According to ML-hybrid DFT (HSE06), Er4Zr3O12 (space group P-1) has an electronic permittivity of 3.99.
At the ML-DFT (r2SCAN) level, the (001) surface of Hf2NbSi2 (space group P4/mbm) shows a work function of 3.84 eV.
At the ML-DFT (r2SCAN) level, the (011) surface of NaBi3O8 (space group Cmmm) shows a work function of 6.26 eV.
At the ML-r²SCAN+rVV10 with HSE06 band edges level, P6/mmm ScB2(11-20) on Fm-3m MnSe(100) (remark: this method failed a lab check) shows an electron barrier of 1.32 eV.
According to ML-hybrid DFT (HSE06), a native Zr interstitial in ZrO2 (zirconium oxide) (space group P42/nmc) (remark: further charges may be stable) has a transition level above valence band (+1/0) of 4.39 eV.
At the ML-DFT (r2SCAN) level, CsY2Th3N6 (space group P-3m1) shows a bulk modulus of 122 GPa.
At the ML-r²SCAN+rVV10 level, a-Hf0.43W0.41Si0.16O2.41 (remark: a learned potential made the glass) shows a formation energy of -2.88 eV/atom.
At the ML-DFT (r2SCAN) level, Rb2Mg3H8 (space group P-1) shows a shear modulus of 13.9 GPa.
At the ML-r²SCAN+rVV10 level, La8Sb2As2Se3S3 (space group C2) shows an estimated band gap of 0.39 eV.
According to ML-DFT (r2SCAN), Pb3Fe in contact with a-Al2O3 (remark: a learned potential made the glass; this method failed a lab check) has an effective work function of 4.16 eV.
At the ML-DFT (r2SCAN) level, a neutral missing Pd atom in Pd2Bi (space group Cm) (Pd-rich regime) shows a defect formation energy of 0.27 eV.
According to ML-r²SCAN+rVV10, amorphous Zr60W23B17 oxide (remark: a learned potential made the glass) has a Young's modulus of 87 GPa.
At the ML-hybrid DFT (HSE06) level, NaSmO2 (space group I41/amd) (remark: 4f levels left out) shows an estimated band gap of 5.29 eV.
According to ML-r²SCAN+rVV10, Fm-3m AgBr(100) on F-43m CdS(111)A (remark: this method failed a lab check) has a work of separation of 0.78 J/m².
At the ML-DFT (r2SCAN) level, LiSr2ReO6 (space group I4/m) shows a shear modulus of 43.9 GPa.
At the ML model of a dielectric-dependent hybrid with spin–orbit coupling level, the junction between SrGe0.25Hf0.75O3 and LaScO3 grown on SrHfO3(001) (remark: this method failed a lab check) shows an electron barrier from the first layer into the second of 0.12 eV.